A fitted model's guesses for materials that may not exist (not first-principles results):

When ScGa$_3$N$_4$ (space group P6$_3$mc) is calculated with ML-r²SCAN, the predicted min. direct gap is 2.57 eV.
When La$_6$UO$_{12}$ (space group R$\bar{3}$) is calculated with ML-r²SCAN, the predicted min. direct gap is 2.33 eV.
We ran ML-r²SCAN on Rb$_7$CuAu$_4$Fe$_2$ (space group Pc) and found that its predicted min. direct gap is 0.48 eV.
We ran ML-HSE on Ba$_7$At$_9$Br$_2$Cl$_3$ (space group P2$_1$) and found that its predicted min. direct gap is 4.14 eV.